Machine-learning estimates, not calculations

With estimated HSE06, we obtain for the Cl-Se pair (Cl(N)–Se(N)) in wurtzite aluminium nitride (P63mc) (remark: shallow levels aren't counted) a transition level above valence band (+1/0) of 5.18 eV.
With ML-predicted HSE06, we obtain for the F-Cu pair (F(O)–Cu(i)) in m-hafnium(IV) oxide (remark: shallow levels aren't counted) a transition level above valence band (+2/0) of 4.49 eV.
With estimated HSE06, we obtain for the Ga-N pair (Ga(Si)–N(i)) in 4H-carborundum (remark: shallow levels aren't counted) a transition level above valence band (0/-1) of 1.75 eV.
Calculations on the Be-Ca pair (Be(Al)–Ca(Al)) in α-aluminum(III) oxide with ML-estimated HSE06 (remark: shallow levels aren't counted) yield a transition level above valence band (+2/+1) of 0.28 eV.